Values estimated by a neural network (not first-principles results)

crystal  space group  method  remark  highest phonon wavenumber at q = 0 (without LO–TO splitting) [cm^-1]
LaErS3  Pnma  ML-r²SCAN  without LO-TO splitting  329
HoAgSe2  P212121  ML-r²SCAN  without LO-TO splitting  203
BiGa4As3  P-43m, cubic  ML-r²SCAN+rVV10  without LO-TO splitting  244
SnCo18Y3  Pmmn, orthorhombic  ML-r²SCAN  without LO-TO splitting  328
Ga6Cd4O12Te  I-43m, cubic  ML-r²SCAN  without LO-TO splitting  753
ZnGeF3  Cmcm, orthorhombic  ML-r²SCAN+rVV10  without LO-TO splitting  509
Au2ZnSbAl4  Pmmm, orthorhombic  ML-r²SCAN+rVV10  without LO-TO splitting  301
Mg30CoFeO32  P-1  ML-r²SCAN+U  without LO-TO splitting  636
CdHg2S3  C2, monoclinic  ML-HSE06+D3  without LO-TO splitting  347
LuSb3O6  R-3  ML-r²SCAN  without LO-TO splitting  732
AlCdSbSe  R3m, rhombohedral  ML-r²SCANh  without LO-TO splitting  339
Zr2SiO6  C2, monoclinic  ML-HSE  without LO-TO splitting  992
SnNa2Ge2O7  P-1, triclinic  ML-r²SCAN  without LO-TO splitting  897
ordered Hg0.5Zn0.5Te  Cm, monoclinic  ML-r²SCAN+rVV10  without LO-TO splitting  175
ordered Rb0.5Li0.5NbO2  P-3m1, trigonal  ML-HSE  without LO-TO splitting  721
C4H9O3ReS  P212121  ML-r²SCAN  without LO-TO splitting  3179
CoTiAs  F-43m, cubic  ML-r²SCAN  without LO-TO splitting  288
Lu2CrO6  I-42m  ML-r²SCAN  without LO-TO splitting  943
CsMgPO4  Pnma  ML-r²SCAN  without LO-TO splitting  1153
ZnBa2O2Cl2  C2/m, monoclinic  ML-HSEsol  without LO-TO splitting  671
Y2Si3B2WO15  P-1, triclinic  ML-r²SCAN  without LO-TO splitting  1195
Ti8Cu9Li15Ge4O36  P-1, triclinic  ML-r²SCAN+U  without LO-TO splitting  785
Sm2GeB2O8  Pbcn, orthorhombic  ML-r²SCAN  without LO-TO splitting  1148
AgIn6Sc12Zr3Sr  Fmm2, orthorhombic  ML-r²SCAN  without LO-TO splitting  239
CsLiS  P4/nmm  ML-r²SCAN+rVV10  without LO-TO splitting  369
Zn3O9S2  C2/c, monoclinic  ML-r²SCAN+rVV10  without LO-TO splitting  1215
Ga(OH)2·H2O  R3, rhombohedral  ML-r²SCAN  without LO-TO splitting  3680
NbYCa2O6  P21/c, monoclinic  ML-r²SCAN  without LO-TO splitting  775
MnSiN2  Pna21  ML-r²SCAN  without LO-TO splitting  933
Sc8SiTe4Se3  R-3m  ML-r²SCAN  without LO-TO splitting  316
Ga4Zr3C6  R-3m, rhombohedral  ML-r²SCAN  without LO-TO splitting  750
K3Fe2O4  Fdd2  ML-r²SCAN+U  without LO-TO splitting  665